| Formula | Symmetry | Theory | Shear modulus G [GPa] |
|---|---|---|---|
| Sc2PdRh | Pmn2_1 | ML-DFT-r2SCAN | 38 |
| Sc6Al4Cu2Rh2Au | P63/mmc | ML-DFT-r2SCAN | 52 |
| ScHfC2N5 | P-1 | ML-DFT-r2SCAN | 53 |
| Ba4Ca3Y6Zn4O4 | Amm2 | ML-DFT-r2SCAN | 23 |